Estimates, from a fitted model

# ML-estimated bandgap [electron-volts]; ML-estimated bulk modulus B [GPa]; ML-estimated formation enthalpy [eV/atom]; ML-estimated atomic volume [Å³ per atom]; ML-estimated modulus of elasticity [GPa]
In0.74Al0.26N (P63mc), 1.8, 150, -0.46, 13.92, 180
Lu0.27Tb0.73VO4, 3.6, 130, -3.2, 13.43, 140
Sb1.92Bi0.08S3, 1.6, 29, -0.28, 24.4, 40
thulium(III) bromide (TmBr3), 5.1, 17, -2.2, 33.7, 23
Na3CeSb2 (P-3m1), 0.8, 31, -0.78, 29.1, 47
WCrO6, 1.9, 35, -1.8, 14.62, 52
Mn5Ge4S14C6, 2.9, 33, -0.35, 21.0, 42
Dy3GaS3O3, 3.0, 110, -2.8, 17.02, 130
In2AgAsSe2, 0.79, 49, -0.41, 27.5, 48
Nb2Li3CuS12 (P21/c), 1.6, 35, -0.9, 20.0, 46
Y4Pt3O12, 2.1, 200, -2.5, 11.87, 220
BeIn4As4Se, 0.9, 62, -0.35, 25.4, 76
KS4Tb, 2.4, 45, -1.5, 23.7, 58
Cs2TaBr4.8Cl1.2 (Fm-3m), 1.3, 11, -1.7, 34.1, 14
MgSe0.95S0.05, 4.5, 64, -1.5, 20.5, 100
GeS1.6Se0.4, 3.0, 17, -0.43, 25.5, 30